Estimates from a network trained on simulations for known or invented materials (not simulated directly).

formula	space group	method	electronic permittivity
AgAlTi3O8	P-1	ML-HSE06	4.5